{"compound": "SiW3Mn8", "space_group": "P3m1", "method": "ML-r2SCAN", "E_form [eV per atom]": 0.0}
{"compound": "InSiI2", "space_group": "Pmma", "system": "(001) facet", "method": "ML-r2SCAN+rVV10", "E_surf [J m⁻²]": 0.1}